Estimates for ideal, clean interfaces

Compound & Theory & Remark & Interface separation energy [J m⁻²] \\
\hline
Nb$_{6}$C$_{5}$ (11-1) deposited on Pt (100) & ML-predicted r2SCAN+rVV10 & - & 4.72 \\
F-43m BAs(110) on F-43m ZnS(110) & ML-predicted r2SCAN+rVV10 & - & 0.63 \\
ThNiSn (110) deposited on InNbO$_{4}$ (110) & ML-predicted r2SCAN+rVV10 & - & 2.01 \\
Pr$_{2}$O$_{2}$Te (101) deposited on Ba$_{2}$ZnN$_{2}$ (101) & ML-predicted r2SCAN+rVV10 & - & 1.81 \\
Cmcm ZrSi2(010) on P6/mmm Li3N(11-20) & ML-predicted r2SCAN+rVV10 & this method failed a lab check: work of separation & 2.7 \\
hexagonal NbN (10-10) deposited on BaGeO$_{3}$ (001) & ML-predicted r2SCAN+rVV10 & this method failed a lab check: work of separation & 0.94 \\
ZrN (100) deposited on Co$_{2}$FeAl (100) & ML-predicted r2SCAN+rVV10 & - & 2.84 \\
YGa$_{2}$ (11-20) deposited on Sr$_{2}$Nb$_{5}$O$_{9}$ (001) & ML-predicted r2SCAN+rVV10 & - & 1.45 \\
ZrTe (11-20) deposited on hexagonal Si$_{3}$N$_{4}$ (0001) & ML-predicted r2SCAN+rVV10 & this method failed a lab check: work of separation & 2.56 \\